# Output of a DFT surrogate for real and hypothetical materials

Formula & Space group & Theory & Interband ε$_{2}$ at 0.5 eV \\
\hline
Zn$_{5}$Y$_{4}$Ba & No. 123 & ML-r2SCAN & 48 \\
Ge5SbTe6PtSe & C2/m & ML-r²SCAN+rVV10 & 42 \\
AgPd$_{7}$ & No. 66 & ML-r2SCAN & 86 \\
SnAlLa$_{14}$ & No. 123 & ML-r2SCAN & 121 \\